Mo16S31 [R3m] was studied in ML-HSE06, where its estimated band gap equals 0.94 eV.
VBi3Pt2W4Se11 [C2/m] was studied in ML-HSE06, where its estimated band gap equals 0.45 eV.
Within ML-HSE06, monoclinic RbNb(AsO$_{4}$)$_{2}$ [C2/m] is found to have an estimated band gap of 4.19 eV.
BiYSe3 [P21/m] was studied in ML-HSE06, where its estimated band gap equals 1.82 eV.